Au3Zn/ZnO(0001) / ML-r²SCAN with HSE06 band edges (remark: this method failed a lab check) / n-type Schottky barrier: -0.06 eV
CdZn3Se4 in I-42m, Y on Se's site / ML-HSE (remark: further charges may be stable) / ε(0/-1) − Ev: 1.91 eV